ML-r2SCAN+rVV10 gives In2N3Y [Cmc21] an estimated energy gap of 1.18 eV.
ML-r2SCAN+U+rVV10 predicts that CrF6Fr3 [Fm-3m] has an estimated energy gap of 4.09 eV.
ML-DD-RSH-CAM gives Ca on Te's site in NaCuAl2Te4 [C2] (remark: further charges may be stable) a (+1/0) defect level above the top of the valence band of 1.37 eV.
ML-r2SCAN+rVV10 with HSE06 band edges gives Fm-3m SrF2(110) on Pnnm PtO2(100) a VBM of the film relative to the substrate of -2.45 eV.
ML-HSE06+SOC gives CdTe0.125Se0.875/Mg0.25Cd0.75Te, (001) orientation, at the in-plane lattice constant of CdSe0.75Te0.25 (remark: this method failed a lab check) a CBM of the second layer relative to the first layer of 0.89 eV.
ML-HSE06 gives a-Ga–Sb–S (17 at.% Ga, 30 at.% Sb and 53 at.% S) (remark: a learned potential made the glass) an estimated band gap excluding tail states of 1.97 eV.
ML-r2SCAN gives As4Co4Na3 [I-43m] a formation energy of -0.28 eV atom⁻¹.
ML-r2SCAN+rVV10 with HSE06 band edges predicts that the Cu (110)–single-layer PtS2 interface (remark: this method failed a lab check) has a Φ_Bn of 0.99 eV.